Surrogate-model predictions

[ML-HSE06] alpha-Al2O3 (space group R-3c), Ca on Al's site next to Li on Al's site (remark: shallow levels aren't counted): (2+/+) defect level below the bottom of the conduction band = 7.71 eV